compound, space group, method, predicted least direct gap [eV]
tetragonal Be₂N₂OSi, P4̄m2, ML-r2SCAN+rVV10, 5.06
C13Na14FPO6, P-1, ML-r2SCAN+rVV10, 1.81
tetragonal CdCs₂GeSe₄, I4̄2m, ML-r2SCAN+rVV10, 2.29
cubic CeO₆Te₂, P4₃32, ML-r2SCAN meta-GGA, 1.78
LiCr2F7, Imma, ML-r2SCAN meta-GGA, 2.58
tetragonal Cs₂InSn, P4₂/m, ML-HSE06 hybrid DFT, 0.78
orthorhombic MgPb₂Se₅Zr, Cmc2₁, ML-HSE06 hybrid DFT, 1.52
Ge4Ga2S11, P3, ML-r2SCAN+rVV10, 2.32